## amorphous Sb28Ga13S59
ML-r2SCAN+D3 results
remark: a learned potential made the glass
predicted gap without tail states: 1.75 eV

## melt-quenched amorphous Si–S (39 at.% Si and 61 at.% S)
ML-r2SCAN+D3 results
remark: a learned potential made the glass
formation energy: -0.56 eV/atom